a-Ge$_{37.2}$O$_{39.6}$N$_{23.2}$ by an ML model of a learned potential → density 3.87 g/cm3
SrCdMo2O8 [I-4m2] by ML-DFT-r2SCAN → static ε$_{r}$ 9.9
Rh(SH)S [R3m], Sn$_{\mathrm{S}}$ defect, at the defect's most favorable μ limit by ML-r²SCAN with HSE06 band edges (remark: further charges may be stable) → formation energy with the Fermi level at midgap 2.42 eV
tetragonal lead titanate (100) deposited on α-SrBr$_{2}$(001) by ML-r²SCAN+rVV10 with HSE06 band edges → VBO (film − the substrate) 0.23 eV